Co1 Fe7 Ir7 Ru8 V1 (space group Cmmm, No. 65), (010) facet / an ML model of the study of adsorption in HSE06+D4 (starting from r²SCAN's structures) / CO adsorption energy (HSE06+D4): -2.36 eV